Surrogate-model predictions

At the ML-r2SCAN+rVV10 level, LaCu$_{2}$ (0001)/As (0001) shows an ideal work of separation of 1.67 J/m².
According to ML-r2SCAN+rVV10, P63/mmc Zr2InN(10-10) on P63/mcm Hf5Ge3(10-11) has an ideal work of separation of 1.87 J/m².